Estimates, from a fitted model

# ML-estimated direct band gap [eV]; ML-estimated high-frequency dielectric constant; ML-estimated total thermal conductivity [W/(m K)]; ML-estimated energy gap [eV]
FeBiTe2O8 2.58 5.1 2.28 2.25
La$_{1.1}$Bi$_{0.9}$S$_3$ 1.39 10.4 0.69 1.03
AgBi(InSe$_3$)$_2$ 1.29 11.3 0.51 1.05
(OH$_3$NH$_3$)$_3$Bi$_2$I$_9$ (No. 194) 2.54 4.19 0.75 1.81
Na$_2$La$_2$Nb$_4$NiO$_{15}$ 3.48 4.61 1.43 3.05
TaPdIn 1.11 20.7 6.3 0.53
Ba2Cl7Ho 6.93 3.14 0.76 6.90
CaTi$_4$Cu$_3$S$_{12}$ 0.60 13.0 1.12 0.35
Co(InAs)$_3$ 0.55 17.5 1.60 0.37
Ga$_3$As$_3$Ir 1.05 14.4 3.36 0.89
ZnAg$_3$GePS$_7$ 2.85 5.9 0.462 2.60
Na$_9$Sc$_3$Mn$_2$Br$_{22}$ 3.61 3.16 0.70 3.35
Li$_2$Eu$_3$Sn$_2$Se$_8$ 1.63 6.9 1.08 1.64
Al$_{0.35}$Ga$_{1.65}$O$_3$ 5.41 3.47 9.1 5.19
BiO$_{0.82}$Se$_{0.18}$Br 2.45 7.1 0.80 2.02
La$_{1.11}$Bi$_{0.89}$S$_3$ 1.41 10.4 0.69 1.04